Machine-learning estimates, not calculations

When As on Ga's site next to W on Ga's site in zinc-blende GaAs is calculated with surrogate HSE06, the charge-conserving binding energy for As_Ga(0) + W_Ga(0) → As_Ga–W_Ga(0) is 0.39 eV.
When the C_N-F_N complex in cubic BN is calculated with surrogate HSE06, the pair binding energy at total charge -1 is 0.51 eV.
When a single H interstitial next to the Co_i defect in sinoite (Si2N2O) is calculated with ML-estimated HSE06 (remark: shallow levels aren't counted), the ε(+2/0) − E_V is 2.67 eV.
We ran surrogate hybrid DFT (HSE06) on interstitial Co next to interstitial vanadium (V, which isn't a vacancy) in HfO2 (space group Pca21) (remark: shallow levels aren't counted) and found that its (+3/+2) triple donor level above the valence band is 2.93 eV.
We ran ML-HSE06 on Ba on W's site next to interstitial Cu in bulk 2H-WS2 and found that its binding energy (positive if they attract) (Ba_W(0) + Cu_i(+1) → Ba_W–Cu_i(+1)) is 0.55 eV.
When S on O's site next to W on Al's site in theta-Al2O3 (space group C2/m) is calculated with ML-predicted HSE06, the binding energy with the Fermi level at the valence band's top is -2.3 eV.
When the nearest-neighbour pair of Zn occupying one Al site and substitutional Zn on the Al site in wurtzite AlN is calculated with surrogate HSE06, the binding energy evaluated at the valence band's top is 0.06 eV.
When Cd on Ga's site next to Sr on Ga's site in wurtzite GaN (space group P63mc) is calculated with ML-predicted HSE06, the fixed-charge binding energy (q = -1) is 0.28 eV.
We ran ML-predicted HSE06 on a nearest-neighbor pair of substitutional Ta on the Al sublattice and O at an As site in zinc-blende AlAs (space group F-43m) (remark: shallow levels aren't counted) and found that its E(+2/+1) − E_VBM is 0.26 eV.
We ran ML-estimated HSE06 on C on O's site next to Zr on Zn's site in wurtzite ZnO (space group P63mc) and found that its binding energy (positive if they attract) (C_O(-1) + Zr_Zn(+2) + e⁻ → C_O–Zr_Zn(0)) is 1.48 eV.
When a defect pair of a vanadium interstitial and substitutional Mg in Si is calculated with estimated HSE06, the complex binding energy for neutral pair from neutral constituents (> 0 is attractive) is 2.58 eV.
When a Hf_C substitution next to a Cl_i interstitial in diamond is calculated with ML-estimated HSE06, the binding energy, neutral complex from neutral partners is 1.1 eV.
When the first-neighbour pair formed by Ge at a site normally held by Ga and the Re-on-Ga substitution in β-Ga2O3 is calculated with surrogate HSE06 (remark: shallow levels aren't counted), the ε(+2/+1) referenced to the valence band edge is 3.25 eV.
We ran estimated HSE06 on Hf substituting for Si as a nearest neighbour of one Sn atom in place of a host Si atom in β-Si3N4 and found that its binding energy with the Fermi level at the conduction band's bottom is -1.29 eV.
We ran ML-predicted HSE06 on Si on Zr's site next to interstitial K in monoclinic ZrO2 (remark: shallow levels aren't counted) and found that its ε(+1/0) referenced to the valence band edge is 4.6 eV.
We ran estimated HSE06 on Ga on Si's site next to Ru on C's site in 4H-SiC (space group P63mc) (remark: shallow levels aren't counted) and found that its +2/+1 charge-state transition energy above the VBM is 1.26 eV.
We ran ML-predicted HSE06 on the Ca_In substitutional defect immediately neighbouring the Cd_In substitutional defect in cubic In2O3 (remark: shallow levels aren't counted) and found that its transition level above valence band (-1/-2) is 1.41 eV.
We ran surrogate HSE06 on the Al_Ge substitutional defect next to Fe at an interstitial site in tetragonal GeO2 and found that its neutral-state association energy is 3.88 eV.
We ran ML-predicted HSE06 on a complex of Ga replacing a Ge atom and a Te atom occupying a Ge site in diamond-cubic Ge and found that its binding energy (positive if they attract) (between neutral defects) is 1.58 eV.
We ran estimated HSE06 on the nearest-neighbour configuration of the Mg_Si substitutional defect and Mg on the Zr sublattice in zircon, ZrSiO4 and found that its pair binding energy at total charge -4 is -1.31 eV.
When Ca in place of one Si atom paired with a Be_i interstitial in alpha-quartz SiO2 (space group P3221) is calculated with estimated HSE06, the defect-pair binding energy for Ca_Si(-2) + Be_i(+1) → Ca_Si–Be_i(-1) is 3.26 eV.
When a nearest-neighbor pair of Pd on the Ge site and C replacing a Ge atom in SiGe, ordered as zinc blende (the real alloy is random) is calculated with estimated HSE06 (remark: shallow levels aren't counted), the transition level below conduction band (0/-1) is 0.5 eV.
When the 1NN complex of substitutional La on the Ga site with Sc occupying one In site in crystalline InGaZnO4, with Ga and Zn ordered in rows is calculated with estimated HSE06, the binding energy of the +1 complex is 0.19 eV.
When mobile interstitial La carrying total charge +1 in BAs (space group F-43m) (zinc-blende) is calculated with ML-r2SCAN, the activation energy for migration is 1.68 eV.